Rough figures, taken from calculations and perturbed at random

When a complex of a single Te vacancy and Cl at a site normally held by Te at nearest-neighbour separation in zinc-blende ZnTe is calculated with approximate HSE06 (remark: the host may rearrange around Cl_Te–v_Te(+1); v_Te can rearrange into a lower defect), the energy released by the reaction Cl_Te(+1) + v_Te(0) → Cl_Te–v_Te(+1) is 0.75 eV.

When one N atom in place of a host O atom and an empty O lattice site on neighbouring sites in bixbyite In2O3 is calculated with approximate HSE06 (remark: the host may rearrange around N_O–v_O(+6); N_O–v_O(+6) may not be converged; the host may rearrange around N_O–v_O(+4)), the +6/+4 thermodynamic level (from VBM) is 1.11 eV.

When interstitial H beside a W atom occupying a Hf site in baddeleyite-type HfO2 is calculated with approximate HSE06, the thermodynamic charge transition level (+3/+2) from the valence band is 2.29 eV.

We ran approximate HSE06 on the Cu interstitial and Ge substituting for Si side by side in α-quartz SiO2 and found that its equilibrium binding energy at mid-gap is 0.42 eV.

When the N_As–V_As complex in charge state -1 in AlAs [F-43m] (zinc-blende) is calculated with approximate HSE06, the rate-limiting migration barrier (in all three dimensions) is 2.82 eV.

When zinc at an aluminum site beside chlorine replacing an oxygen atom in alpha-Al2O3 is calculated with approximate HSE06, the binding energy (positive if they attract) (Cl_O(+1) + Zn_Al(-1) → Cl_O–Zn_Al(0)) is 0.99 eV.

We ran approximate HSE06 on Ti on the Si sublattice adjacent to As occupying one Si site in 4H-SiC and found that its (+1/0) level measured from the valence band maximum is 2.18 eV.

When interstitial Zn atoms [+2] in Ge [Fd-3m] (diamond-cubic) is calculated with approximate r2SCAN, the migration enthalpy (in all three dimensions) is 0.3 eV.

We ran approximate r2SCAN on migration of interstitial molybdenum in ZnS [F-43m] (zinc-blende, charge +3, unpaired electrons: 3) and found that its migration enthalpy (in all three dimensions) is 1.67 eV.

When interstitial Ti in the +2 charge state in Ga2O3 (β-phase) is calculated with approximate HSE06 (remark: In r2SCAN a form with the displaced host atom further from the guest, or the host further rearranged, lies up to 0.2 eV below the lowest compact form; In r2SCAN, at the highest saddle, a mostly filled level lies 0.21 eV above the host's conduction edge, so with that method's gap the defect may not hold this charge there; The program warned of excitonic_instability at the lowest form or on the highest hop, so an electronic state may not be the lowest; At the highest saddle the closed shell isn't the lowest electronic state), the migration barrier (along [0 0 1]) is 2.61 eV.

We ran approximate r2SCAN on the Re_Al–V_Al complex in Al [Fm-3m] (fcc) (remark: The lowest form has the vacancy as far from the guest as the definition allows, so they may repel, and be kept together only by the definition) and found that its energy barrier for diffusion (excluding formation) (in all three dimensions) is 2.51 eV.

When one La atom in place of a host Hf atom in the first coordination shell of Mg occupying one Hf site in Hf0.5Zr0.5O2 in hafnia's polar orthorhombic form, with Hf and Zr in alternate (001) planes is calculated with approximate HSE06, the location of ε(-1/-3) above the valence band edge is 1.24 eV.